Rough figures, taken from calculations and perturbed at random

We ran approximate r2SCAN on Ni migration by the interstitial mechanism in Si in Fd-3m (diamond-cubic, charge 0) and found that its energy barrier for diffusion (excluding formation) (in all three dimensions) is 0.08 eV.